Properties predicted by machine learning for known or invented materials:

Task: estimate the ML-DD-RSH-CAM result for S on Ag's site in Ag2S2O5 (P21/c) (remark: further charges may be stable).
Answer: (+/0) defect level above the top of the valence band 2.59 eV